Output of a DFT surrogate (not first-principles results)

Within ML-HSE06, Cl on O's site in Zn4V2O9 (space group P21) (remark: further charges may be stable) is found to have a transition level ε(+1/0) measured from the VBM of 2.52 eV.
A N dopant on a S site in scandium(III) sulfide (space group #70) was studied in ML-HSE06 (remark: further charges may be stable), where its transition level ε(+1/0) measured from the VBM equals 0.18 eV.
A F dopant on an O site in lanthanum niobate (space group #15) was studied in ML-HSE06 (remark: further charges may be stable), where its transition level ε(+1/0) measured from the VBM equals 4.21 eV.
Within ML-r2SCAN+rVV10 with HSE06 band edges, a K-on-Ag antisite in K3Ag3As2 (space group #166) (remark: further charges may be stable) is found to have a transition level ε(+1/0) measured from the VBM of 0.23 eV.
An Ag dopant on an As site in BaLa3As3S (space group #63) was studied in ML-r2SCAN with HSE06 band edges (remark: further charges may be stable), where its transition level ε(+1/0) measured from the VBM equals 0.36 eV.
C on O's site in LiCuO (space group I4/mmm) was studied in ML-DD-RSH-CAM (remark: further charges may be stable), where its transition level ε(+1/0) measured from the VBM equals 1.01 eV.
Within ML-HSE06, a S dopant on a N site in C16H12BrN (space group #5) (remark: further charges may be stable) is found to have a transition level ε(+1/0) measured from the VBM of 1.50 eV.
Within ML-HSE06, a La dopant on a Sr site in Sr2AlNbS6 (space group #87) (remark: further charges may be stable) is found to have a transition level ε(+1/0) measured from the VBM of 1.23 eV.